Values estimated by a neural network for real and hypothetical materials (not first-principles results):

Ba4SrZn5 (space group P4/mmm) by ML-r²SCAN -> bulk over shear modulus 1.49
cubic Ho₃NbAl₉Ru₂ (space group Pm-3m) by ML-r²SCAN -> bulk over shear modulus 1.58
tetragonal LaTi₂Ir₂ (space group I4/mmm) by ML-r²SCAN -> bulk over shear modulus 4.61
rhombohedral Y₈Te₃P₈ (space group R-3m) by ML-r²SCAN+rVV10 -> bulk over shear modulus 1.67
tetragonal VPd₇ (space group I4/mmm) by ML-r²SCAN -> bulk over shear modulus 2.80
tetragonal Sc₅RhAl₄ (space group P4/mmm) by ML-r²SCAN -> bulk over shear modulus 2.15
orthorhombic BaSr₃Mg₄Ga₈ (space group Immm) by ML-r²SCAN -> bulk over shear modulus 1.43
tetragonal Ti₂InSi (space group P4/mmm) by ML-r²SCAN -> bulk over shear modulus 1.76